Estimates, from a fitted model

For each compound: ML-estimated bulk modulus [GPa]; ML-estimated coefficient of thermal conductivity [W m⁻¹ K⁻¹]; ML-estimated Debye temperature Θ_D [K]
Ba4F6O: 58 2.0 265
Nb2CaBaO7: 101 1.3 427
NbRb3Se4: 16.1 0.79 138
Ni8NbZr3: 174 12 365
Ni2TiO4 (R-3, No. 148): 184 5.6 582
Ti0.99Zr0.01Sb2: 92 3.4 321
NdGePt: 137 6.2 237
NiTe4Au: 51 2.2 191
CrSrS4: 42.4 1.8 272
TlP (thallium phosphide): 55 7.1 201
Pd3GaF9: 67 2.7 303
Y2EuO4: 127 2.9 420
Bi2Ni4ZnC4 (P6222, No. 180): 107 14 267
Eu2Se5O13: 39.4 2.0 259
Mo3Sb6.67Te0.33: 113 4.4 285
K2LuPWO8: 54 1.5 316
Bi2CsBr: 18.3 1.0 108
BiRhK: 27.5 10 148
Tl2Mo3N: 123 7.6 251
CaC: 54 11 395
Sr0.29Co0.71O: 95 3.7 384
ScAl3GeRh4C7: 184 8 476
ScLu2LaSO5: 133 3.0 383
Mg1.1Ni12.9P7: 176 10 392